| Compound | Space group | System | Method | Remark | Result |
|---|---|---|---|---|---|
| Hf₄Ti₃Nb₁₂RhC₁₂ | P1̄ | - | ML-r²SCAN | - | compression modulus 221 GPa |
| hexagonal C(0001)/Ba₂ZrS₄(101), coincidence cell 2 | - | - | ML-r2SCAN+rVV10 with HSE06 band edges | this method failed a lab check | n-type SBH 0.40 eV |
| LiPrTeO5 | P-1 | - | ML-r²SCAN | 4f levels left out | predicted band-gap energy 3.26 eV |
| Ba₂CrMoO₆ | I4/mmm | - | ML-r2SCAN+U and HSE06 | - | static εr 24.4 |
| Sc₄C₂BiS | P6̄m2 | - | ML-r²SCAN | - | enthalpy of formation -1.18 eV per atom |
| MgGaTiN₃ | Cc | - | ML-r²SCAN | without LO-TO splitting | highest Γ-point phonon frequency 768 cm-1 |
| monolayer TiS3 on Bi(0001) | - | - | ML-r2SCAN+rVV10 | - | work per unit area to rigidly separate the interface 0.35 J/m² |
| Sr4YTi3MoO14 | C2/m | - | ML-r2SCAN+U | - | hole effective mass 4.0 m0 |
| Th₂CSe | R3̄m | (101̄7) slab | ML-r2SCAN+rVV10 | - | E_surf 1.39 J/m² |
| Ta with Y in solid solution (400 K) | - | - | ML-r²SCAN | - | intergranular segregation free energy -0.98 eV |
| UFe2Ge2 | I4/mmm | - | ML-r²SCAN | - | ωp 3.22 eV |
| K₉Tl₃Ga₄O₁₂ | I4̄ | - | ML-r2SCANh | without LO-TO splitting | highest Γ-point phonon frequency 693 cm-1 |
| RbGdMo2O8 | P-42c | - | ML-HSE | - | predicted band-gap energy 5.20 eV |
| TaSe₃(001)/Ca₂PI(101̄4) junction | - | - | ML-r2SCAN+rVV10 | this method failed a lab check | work of separation per unit area 0.53 J/m² |
| PbSnO₃–PbTi₀.₅Sn₀.₅O₃ heterointerface on a (001) PbSnO₃ substrate | - | - | an ML model of a dielectric-dependent hybrid + SOC | this method failed a lab check | VBM of PbSnO₃ relative to PbSn₀.₅Ti₀.₅O₃ -0.20 eV |
| two-layer MnGa₂S₄ | - | - | ML-r2SCAN+rVV10 | this method failed a lab check | separation energy per unit area 0.298 J/m² |
| strontium sulphide | Fm3̄m | Li atom occupying a Sr lattice site, at the defect's most favorable μ limit | ML-r2SCAN+rVV10 with HSE06 band edges | further charges may be stable | formation energy with the Fermi level at midgap 0.51 eV |
| I41/amd TbPO4(110) on P-4m2 InGaAs2(100) [zincblende (110)], fit 2 | - | - | ML-r2SCAN+rVV10 with HSE06 band edges | 4f levels left out | VBM of TbPO₄ relative to InGaAs₂ -4.14 eV |
| BaAl₂TeO₆ | P1̄ | neutral Al-site vacancy, μ_Al at the Al-rich limit | ML-r2SCAN+U | - | formation energy 10.55 eV |
| VSi-terminated V₃Si(001) (A15 structure)/Ni(111) interface | - | - | ML-r2SCAN+rVV10 | this method failed a lab check | interface separation energy 4.65 J/m² |
| CH3CoNa3O7P2 | P21/m | - | ML-r2SCAN+rVV10 | - | hole effective mass 21.5 m0 |
| amorphous Sb76Sc24 oxide | - | - | ML-r²SCAN | a learned potential made the glass | predicted Eg including tail states 2.70 eV |
| Pt₁₇W₆Se₁₅S₈ | Pm3̄m | (110) slab | ML-r²SCAN | - | energy of hydrogen adsorption with the regularized-restored SCAN (r²SCAN) functional -0.52 eV |
| amorphous W₀.₅₈Pb₀.₂₈Te₀.₁₄O₂.₃ | - | - | ML-r2SCAN+rVV10 | a learned potential made the glass | formation energy -2.04 eV per atom |